* monoclinic Au4ZrLa (C2/m): ML-r2SCAN density of states at the Fermi level 0.417 per eV per atom
* tetragonal CuRh4Ni4 (I4/mmm): ML-r2SCAN density of states at the Fermi level 0.96 per eV per atom
* monoclinic CrAlTa4S12 (C2/m): ML-r2SCAN+rVV10 density of states at the Fermi level 0.206 per eV per atom
* orthorhombic CoRhMo (Imma): ML-r2SCAN density of states at the Fermi level 0.79 per eV per atom
* hexagonal Pt2Ir2Ga4Sc3La2 (P-62m): ML-r2SCAN density of states at the Fermi level 0.709 per eV per atom
* tetragonal Pd2Mg9Ga (I41/amd): ML-r2SCAN density of states at the Fermi level 0.334 per eV per atom
* orthorhombic ZnNi2Sr2 (Immm): ML-r2SCAN density of states at the Fermi level 0.566 per eV per atom
* orthorhombic AgZn2Sr2 (Immm): ML-r2SCAN density of states at the Fermi level 0.597 per eV per atom